Estimates, from a fitted model

Columns: ML-estimated highest Γ-point phonon frequency [cm⁻¹]; ML-estimated Debye temperature θ_D [K]
Li2La2Ti3O10 900 534
AuC2N 2500 169
Er$_{0.7}$Dy$_{0.3}$LaW$_{2}$O$_{9}$ 930 337
Rb3Fe2 (C2/c) 250 103
MgCa$_{4}$N$_{4}$ 760 477
YTl$_{3}$B$_{4}$O$_{12}$ 1300 365
WCrBa$_{2}$O$_{6}$ 750 438
LuAl12 340 428
Ge$_{0.93}$Si$_{0.07}$O$_{2}$ 1000 419
MoNaCsO$_{4}$ 910 241
Fe2S3 410 376
NiZr0.92Hf0.08N2 680 560
TiFeBi0.61Nd0.39PbO6 720 344
EuPdP 250 243
Sr$_{2}$Fe$_{0.47}$Ni$_{0.5}$Cr$_{0.0282}$Te$_{0.9118}$O$_{6}$ 760 414
Pb$_{0.7}$Pd$_{0.3}$O$_{1.968}$ (P4$_{2}$/mnm, No. 136) 680 321